Machine-learning estimates, not calculations

- zircon-type ZrSiO4, Mo_Si-Re_Zr complex: ML-predicted HSE06 hybrid DFT association energy ((Mo_Si-Re_Zr)^{3-} formed from Mo_Si^{-} + Re_Zr^{2-}, positive if bound) 0.83 eV
- ZB gallium arsenide, Cd_Ga-In_Ga complex: estimated HSE06 hybrid DFT association energy ((Cd_Ga-In_Ga)^{-} formed from Cd_Ga^{-} + In_Ga^{0}, positive if bound) -0.03 eV
- rhombohedral LaAlO3 in R-3c, Be on La's site next to a vacancy of Al: ML-estimated HSE06 hybrid DFT association energy (n-type limit, EF = Ec, positive if bound) -0.37 eV
- α-germanium, Te_Ge-V_Ge complex: surrogate HSE06 hybrid DFT association energy (neutral defects, positive if bound) 3.06 eV
- C in Fd-3m, Ga on C's site next to interstitial C: ML-estimated HSE06 hybrid DFT (remark: shallow levels aren't counted) acceptor ionization energy (0/-) 2.41 eV
- zinc-blende SiGe in F-43m, Ga on Si's site next to interstitial N, an ordered alloy: estimated HSE06 hybrid DFT association energy ((Ga_Si-N_i)^{-} formed from Ga_Si^{-} + N_i^{0}, positive if bound) 0.11 eV
- corundum alumina, Ge_i diffusion, q = +2: ML-estimated HSE06 hybrid DFT migration barrier 2.37 eV
- alpha-quartz SiO2 in P3221, Ga on O's site next to interstitial Cu: ML-HSE06 hybrid DFT association energy ((Ga_O-Cu_i)^{+} formed from Ga_O^{0} + Cu_i^{+}, positive if bound) 1.45 eV
- β-silicon nitride in No. 176, C_Si-Se_N complex: surrogate HSE06 hybrid DFT (remark: shallow levels aren't counted) acceptor ionization energy (0/-) 3.31 eV
- wurtzite zinc oxide, O_Zn-V_O complex: ML-estimated HSE06 hybrid DFT association energy ((O_Zn-V_O)^{-} formed from O_Zn^{-} + V_O^{0}, positive if bound) 2.28 eV
- monoclinic HfO2 in P21/c, F on O's site next to interstitial Na: ML-estimated HSE06 hybrid DFT association energy ((F_O-Na_i)^{-} formed from F_O^{0} + Na_i^{-}, positive if bound) 0.62 eV
- 2H-tungsten diselenide in No. 194, Cl_Se-Ti_W complex: estimated HSE06 hybrid DFT (remark: shallow levels aren't counted) charge-state transition level (0/-) under the CBM 1.2 eV